ML estimates for possibly hypothetical materials (not first-principles results)

Compound, Symmetry, System, Functional, VBM depth below vacuum [eV]
Be3Sb2As4O18, "Pbcn, No. 60", (1 1 1)-oriented surface, ML-r2SCAN+U, 7.71